{"formula": "(114)-oriented Al4Si3 surface", "sg": "#115", "xc": "an ML model of the study of adsorption in HSE06 (starting from r²SCAN's structures)", "energy of hydrogen adsorption with the Heyd–Scuseria–Ernzerhof (HSE06) functional [eV]": -0.4}
{"formula": "AgMg(110) coating on orthorhombic perovskite-structured LaScO3(010)", "xc": "ML-r²SCAN+rVV10", "remark": "this method failed a lab check", "work of interfacial separation per unit area [J m-2]": 1.6}
{"formula": "V2Sc2Sb2N", "sg": "#139", "xc": "ML-r2SCAN meta-GGA", "unscreened plasma frequency [eV]": 1.9}
{"formula": "amorphous Ge48K34Al18 oxide", "xc": "ML-r²SCAN+rVV10", "remark": "a learned potential made the glass", "E_form [eV/atom]": -2.2}
{"formula": "(311)-oriented VLi3O4 surface", "sg": "#215", "case": "from the bulk band edges", "xc": "ML-HSE06 hybrid DFT", "valence band maximum below the vacuum level [eV]": 7.5}
{"formula": "ZrNa2O3", "sg": "#70", "case": "Zr on the Na site (ZrNa)", "xc": "ML-HSE06 hybrid DFT", "remark": "further charges may be stable", "ε(+1/0) − Ev [eV]": 5.1}
{"formula": "ZrTeO5", "sg": "P1", "xc": "ML-r2SCAN meta-GGA", "CBM effective mass [m0]": 0.7}
{"formula": "Y6SeO12", "sg": "#148", "case": "N dopant on an O site (NO)", "xc": "ML-r²SCAN with HSE06 band edges", "remark": "further charges may be stable", "ε(0/-1) − Ev [eV]": 2.1}
{"formula": "InVSc2C", "sg": "#123", "xc": "ML-r2SCAN meta-GGA", "E_f [eV/atom]": -0.6}
{"formula": "MoIr/BeTe(001) interface", "xc": "ML-r2SCAN meta-GGA", "interfacial energy per unit area (γ_int) [J m-2]": 1.6}
{"formula": "(331)-oriented AuNi4Se8 surface", "sg": "#216", "xc": "ML-r2SCAN meta-GGA", "work function Φ [eV]": 5.2}
{"formula": "Zn0.6875Cd0.3125S0.8125Te0.1875/MgSTe (Te content 50%) interface on a (001) InP substrate", "xc": "ML-HSE06 + SOC", "remark": "this method failed a lab check", "VBO (Zn0.6875Cd0.3125S0.8125Te0.1875 relative to MgS0.5Te0.5) [eV]": 0.0}